monoclinic CuSrIn2Ga2O8 (space group Pm), temp. 300 K | ML-r2SCAN | κ_L (isotopically pure): 3.9 W/m-K
tetragonal Ga4SnSb2Te (space group I-42m) | ML-r2SCAN and r2SCAN+rVV10 | static ε_r: 17.2
cubic nitrosonium hexafluorophosphate (space group I213) | ML-r2SCAN+rVV10 | shear modulus of elasticity: 11.8 GPa
a-AlScON (34.7 at.% Al, 9.2 at.% Sc, 36.4 at.% O and 19.6 at.% N) | ML-r2SCAN with HSE06's shift (remark: a learned potential made the glass; this method failed a lab check) | estimated Tauc bandgap E_g: 4.45 eV